Task: estimate the ML-r²SCAN with HSE06's shift result for glassy 68ZrO2-32SiO2 (mol%) (remark: a learned potential made the glass; this method failed a lab check).
Answer: estimated optical band gap Eg from the Tauc plot 5.34 eV

Q: What does ML-r²SCAN+rVV10 give for a film of Pm-3m Sc3InN(100) on Pa-3 MgTe2(100) (remark: this method failed a lab check)?
A: The work of separation (WoS) is 2.08 J/m².

Q: What does ML-r²SCAN+rVV10 give for a HfSiS contact to ML Bi2Se3?
A: The unrelaxed separation energy per unit area is 0.30 J/m².

Q: What does ML-r²SCAN+rVV10 give for glassy 20.5Al2O3-30.1ZrO2-28.9WO3-20.5SiO2 (mol%) (remark: a learned potential made the glass)?
A: The ρ is 4.48 g cm⁻³.

Task: estimate the ML-RPBE result for the (001) face of C12H6N4 (No. 15).
Answer: RPBE adsorption energy of H 0.45 eV

Task: estimate the ML-DFT-r2SCAN result for glassy 37Nb2O5-34Ta2O5-26Y2O3-3La2O3 (mol%) (remark: a learned potential made the glass).
Answer: static relative permittivity 20.2

Task: estimate the ML-r²SCAN with hybrid band edges result for amorphous Hf0.6Y0.4O1.8 on 4H-SiC (remark: a learned potential made the glass; this method failed a lab check).
Answer: conduction band offset ΔEc (positive if lower in the semiconductor) 0.59 eV

Task: estimate the ML-r²SCAN+rVV10 result for YTaO4(010) (M′-fergusonite structure) covered by Zn(0001) (remark: this method failed a lab check).
Answer: interfacial cleavage energy 0.42 J/m²

Task: estimate the ML-DFT-r2SCAN result for the (100) face of LaWN3 (lanthanum tungsten nitride) (No. 8).
Answer: valence band maximum below the vacuum level 4.70 eV

Task: estimate the ML-r²SCAN with hybrid band edges result for amorphous Sc0.6Al0.4O1.5 on AlGaAs2 (remark: a learned potential made the glass; this method failed a lab check).
Answer: conduction band offset ΔEc (positive if lower in the semiconductor) 1.50 eV

Q: What does ML-DFT-r2SCAN give for glassy Ge0.57Ta0.36Al0.07O1.81N0.224 (remark: a learned potential made the glass)?
A: The formation energy per atom is -2.30 eV atom⁻¹.

Q: What does ML-DFT-r2SCAN give for BaLaFO4 (No. 19)?
A: The electronic dielectric constant is 3.42.

Task: estimate the ML-DFT-r2SCAN result for the (100) surface of VPtB3 (Cmcm).
Answer: electron work function 5.09 eV

Q: What does ML-DFT-r2SCAN give for the Tl impurity in HCP Co at T = 600 K?
A: The free energy of grain boundary segregation is -0.83 eV.

Q: What does ML-r²SCAN+rVV10 give for a film of Fm-3m Cu(110) on I4/mmm Ba4Sb2O(001) (remark: this method failed a lab check)?
A: The work of separation (WoS) is 1.28 J/m².

Task: estimate the ML-r²SCANh result for CaBi2PtO6 (No. 28).
Answer: E_f -1.52 eV atom⁻¹

Task: estimate the ML-DFT-r2SCAN result for a neutral Pt vacancy in Ba8PtAu3 (No. 64) (Pt-rich regime).
Answer: defect formation energy 2.10 eV

Q: What does ML-DFT-r2SCAN give for V4Ni2Rh3 (No. 12)?
A: The plasma frequency is 2.67 eV.

Task: estimate the ML-r²SCAN+rVV10 result for bilayer Fe2AsTe2 (remark: this method failed a lab check).
Answer: reversible work of separation per unit interface area 0.368 J/m²

Task: estimate the ML-r²SCAN+rVV10 with HSE06 band edges result for a Mo(110) contact to ML WSe2 (remark: this method failed a lab check).
Answer: electron injection barrier 0.74 eV

Task: estimate the ML-HSE06 + spin-orbit coupling result for an In0.25Ga0.75As/MgS0.5625Te0.4375 heterostructure on a (001) ZnSe substrate (remark: this method failed a lab check).
Answer: conduction band offset ΔEc (positive if lower in the first layer) 0.74 eV

Q: What does ML-r²SCAN with HSE06's shift give for glassy 60.1ZrO2-28Bi2O3-11.9Y2O3 (mol%) (remark: a learned potential made the glass; this method failed a lab check)?
A: The estimated optical band gap Eg from the Tauc plot is 3.63 eV.

Task: estimate the ML-DFT-r2SCAN result for the (001) face of Pt2Au2Zn3 (No. 12).
Answer: surface energy γ 1.06 J/m²

Q: What does ML-r²SCAN+rVV10 with HSE06 band edges give for a P interstitial in Li4BaAl2P4 (No. 71) (growth conditions most conducive to defect formation) (remark: further charges may be stable)?
A: The defect formation energy at mid-gap is 1.86 eV.